Estimated by a model fitted to DFT

Task: estimate the ML-predicted HSE06 result for a nearest-neighbor pair of tungsten replacing an indium atom and silicon at an indium site in zinc-blende InP (remark: shallow levels aren't counted).
Answer: ε(+4/+3) − E_V 0.04 eV

Q: What does ML-predicted HSE06 give for substitutional Be on the Al site adjacent to Be on the Al sublattice in alpha-Al2O3 [R-3c] (remark: shallow levels aren't counted)?
A: The (+2/+1) level measured from the valence band maximum is 0.52 eV.

Task: estimate the estimated HSE06 result for C on Ga's site next to interstitial Cu in wurtzite GaN (remark: shallow levels aren't counted).
Answer: +3/+2 thermodynamic level (from VBM) 0.22 eV

Task: estimate the ML-predicted HSE06 result for B on Hf's site next to interstitial H in Hf0.5Zr0.5O2 in hafnia's polar orthorhombic form, with Hf and Zr in alternate (001) planes (remark: shallow levels aren't counted).
Answer: energy of the +1/0 transition above the valence band top 0.77 eV

Q: What does ML-estimated HSE06 give for Be on B's site next to interstitial Co in zinc-blende BN (remark: shallow levels aren't counted)?
A: The ε(+1/0) above the valence band maximum is 2.67 eV.

Q: What does estimated HSE06 give for the Be_Zn-Sn_Zn pair in wurtzite ZnO [P63mc] (remark: shallow levels aren't counted)?
A: The +1/0 level relative to the VBM is 2.51 eV.

Task: estimate the estimated HSE06 result for the B_In-Re_In pair in CuAu-I ordered InGaAs2 (an ordered alloy) (remark: shallow levels aren't counted).
Answer: transition level for +2/+1 relative to the VBM 0.15 eV

Task: estimate the ML-HSE06 result for Be on the Ti site next to Sn at a Ti site in rutile (TiO2) (remark: shallow levels aren't counted).
Answer: ε(+1/0) referenced to the valence band edge 0.39 eV

Task: estimate the surrogate HSE06 result for the Bi_Si-Li_i complex in silicon (remark: shallow levels aren't counted).
Answer: location of ε(+1/0) above the valence band edge 0.94 eV

Q: What does surrogate HSE06 give for a single Se atom replacing O next to one Re atom in place of a host Be atom in wurtzite BeO (remark: shallow levels aren't counted)?
A: The transition level above valence band (+2/+1) is 3.74 eV.

Q: What does ML-estimated HSE06 give for O at an interstitial site and the Se_Si substitutional defect side by side in 4H-SiC (remark: shallow levels aren't counted)?
A: The transition level for 0/-2 relative to the VBM is 3 eV.

Task: estimate the ML-predicted HSE06 result for the nearest-neighbour pair of substitutional P on the Si site and Zn on the Si sublattice in low quartz (SiO2) (remark: shallow levels aren't counted).
Answer: (-1/-3) level measured from the valence band maximum 7.52 eV

Task: estimate the ML-predicted HSE06 result for a nearest-neighbor pair of a Ni interstitial and Ta at an In site in bixbyite In2O3 (remark: shallow levels aren't counted).
Answer: transition level above valence band (+4/+3) 1.46 eV

Task: estimate the ML-estimated HSE06 result for substitutional magnesium on the germanium sublattice next to niobium on the germanium site in quartz-type GeO2 (remark: shallow levels aren't counted).
Answer: 0/-1 level, VBM-referenced 2.32 eV

Task: estimate the ML-estimated HSE06 result for the Mo_Ga-P_Ga pair in β-Ga2O3 (remark: shallow levels aren't counted).
Answer: transition level above valence band (+5/+4) 0.82 eV

Q: What does ML-predicted HSE06 give for the Zn_Y-N_i complex in bixbyite Y2O3 (remark: shallow levels aren't counted)?
A: The +1/0 thermodynamic level (from VBM) is 2.23 eV.